Estimates for ideal, clean interfaces

We ran ML-estimated r2SCAN+rVV10 on a Re(10-10)/Ge(111) stack (remark: this method failed a lab check: work of separation) and found that its work of separation is 3.12 J/m^2.
When a ZrSi(010)/LuIr2(100) stack is calculated with ML-estimated r2SCAN+rVV10, the work of separation is 4.33 J/m^2.
We ran ML-estimated r2SCAN+rVV10 on a Bi2Te2S(0001)/SrF2(111) stack and found that its work of separation is 0.26 J/m^2.
We ran ML-estimated r2SCAN+rVV10 on a MgCu2(100)/Sr4As2O(001) stack (remark: this method failed a lab check: work of separation) and found that its work of separation is 1.85 J/m^2.
We ran ML-estimated r2SCAN+rVV10 on R-3m MoB2(10-14) on P63mc MoN(10-11) and found that its work of separation is 3.84 J/m^2.
We ran ML-estimated r2SCAN+rVV10 on a TeO2(101)/CaBr2(110) stack and found that its work of separation is 0.26 J/m^2.
We ran ML-estimated r2SCAN+rVV10 on a LaZn(110)/Cu3Ge(100) stack and found that its work of separation is 2.32 J/m^2.
We ran ML-estimated r2SCAN+rVV10 on a CdAs2O6(10-10)/BAs(100) stack and found that its work of separation is 2.85 J/m^2.
We ran ML-estimated r2SCAN+rVV10 on a Ni(111)/ScB2(10−11) stack (remark: this method has passed no lab check, and failed one on pairs that react) and found that its work of separation is 4.14 J/m^2.
When a Hf2Si(001)/MgO(100) stack is calculated with ML-estimated r2SCAN+rVV10 (remark: this method failed a lab check: work of separation), the work of separation is 1.62 J/m^2.
When a Ti6Ge5(110)/Ta2Ni(101) stack is calculated with ML-estimated r2SCAN+rVV10, the work of separation is 4.89 J/m^2.
We ran ML-estimated r2SCAN+rVV10 on a WSe2(0001)/HgCdO2(010) stack and found that its work of separation is 0.42 J/m^2.